Crystal & Functional & Remark & Result \\
\hline
P-3m1 Ge2As2Te5(0001) on Cmcm CaPtO3(001) & ML-r2SCAN+rVV10 with HSE06 band edges & - & valence offset (film less substrate) 1.06 eV \\
crystalline IrC/amorphous HfO2 interface & ML-r2SCAN & a learned potential made the glass & unrelaxed work of separation 1.90 J/m² \\